Estimated by a model fitted to DFT

With surrogate HSE06, we obtain for a single Cr interstitial in the first coordination shell of a single Ni interstitial in hexagonal La2O3 in P-3m1 (remark: shallow levels aren't counted) a transition level above valence band (+6/+5) of 1.02 eV. With ML-HSE06, we obtain for the Mg_C substitutional defect immediately neighbouring a single Co interstitial in cubic diamond (C) a binding energy (positive if they attract) (between neutral defects) of 5.14 eV. With ML-HSE06, we obtain for Mo on the Ga site beside a C_O substitution in β-Ga2O3 a binding energy of the pair in charge state 0 of 0.9 eV. Calculations on one F atom in an interstitial position next to C substituting for O in rock-salt MgO with ML-estimated HSE06 yield a defect-pair binding energy for C_O(+2) + F_i(-1) → C_O–F_i(+1) of 3.05 eV.